Neural-network predictions for possibly hypothetical materials (not simulated directly):

With ML-r2SCAN, we obtain for MgTa8Ti3Nb4Al2 (No. 71) a plasma frequency of 3.17 eV.
Calculations on ZnPdGa2Te5 (No. 11) with ML-r2SCAN+rVV10 yield a predicted energy band gap of 0.00 eV.
With ML-r2SCAN, we obtain for K2BaCeF8 (I-4m2) an electron effective mass m* of 48 m_0.
With ML-r2SCAN, we obtain for amorphous AsPSe (atomic ratio As:P:Se = 19:7:74) (remark: a learned potential made the glass) a static dielectric constant of 10.3.
With ML-r2SCAN+rVV10, we obtain for the Bi2Te3 monolayer/Co (10-10) interface an unrelaxed interfacial cleavage energy of 2.18 J/m^2.
With ML-HSE06 + SOC, we obtain for the interface of In0.6875Ga0.3125As0.5625P0.4375 with ZnS1−xTex (x = 0.8125) on a (001) InP substrate (remark: this method failed a lab check) a barrier height for holes going from In0.6875Ga0.3125As0.5625P0.4375 to ZnS0.1875Te0.8125 of -0.06 eV.
Calculations on amorphous Si–B–Ba–O–N (24.6 at.% Si, 7.4 at.% B, 4.8 at.% Ba, 59.4 at.% O and 3.8 at.% N) with ML-r2SCAN with HSE06's shift (remark: a learned potential made the glass; this method failed a lab check) yield a predicted Tauc band gap of 6.23 eV.
Calculations on (Gd,Sn)Ox-inserted amorphous SiO2/HfO2 (inserted cations: 75% Gd, 25% Sn) with ML-r2SCAN (remark: a learned potential made the glass; this method failed a lab check; the HfO2 is largely crystalline) yield a threshold-voltage change (ΔVTH) of -0.359 V.